# Surrogate-model predictions for possibly hypothetical materials (not first-principles results)

## orthorhombic GaAu [Pnma, No. 62], (001) surface plane
ML-r²SCAN results
work function: 4.4 eV

## trigonal IrInTe [P3m1, No. 156], (01-11) surface plane
ML-r²SCAN results
work function: 4.4 eV

## monoclinic BiTl3AsO [P2_1/m, No. 11], (10-1) surface plane
ML-r2SCAN+rVV10 results
work function: 3.8 eV

## hexagonal MgNbHf2 [P-62m, No. 189], (10-10) surface plane
ML-r²SCAN results
work function: 3.7 eV

## tetragonal PtV2TaN [P4/mmm, No. 123], (111) surface plane
ML-PBEsol results
work function: 4.7 eV

## tetragonal Nb12Sc4TeS17 [P4_2/mmc, No. 131], (101) surface plane
ML-r2SCAN+rVV10 results
work function: 4.2 eV

## orthorhombic In3Ca7Si2 [Cmmm, No. 65], (151) surface plane
ML-PBEsol results
work function: 3.1 eV

## orthorhombic HgScHo [Pnma, No. 62], (001) surface plane
ML-r²SCAN results
work function: 3.1 eV

## tetragonal Ru2V2Ti [I4/mmm, No. 139], (110) surface plane
ML-r²SCAN results
work function: 4.6 eV

## tetragonal Ru2NbY [P4/mmm, No. 123], (101) surface plane
ML-PBEsol results
work function: 3.6 eV

## monoclinic MnW4Si2 [C2, No. 5], (11-2) surface plane
ML-r²SCAN results
work function: 4.5 eV

## orthorhombic Y5ZnCuGe2Au3 [Cmmm, No. 65], (010) surface plane
ML-r²SCAN results
work function: 3.7 eV